* Sc2TiTe4 in Cm: ML-DFT (r2SCAN) plasma energy ħω_p 0.63 eV
* Mn9As2Se6 in P-1: ML-hybrid DFT (HSE06) predicted band gap Eg 1.50 eV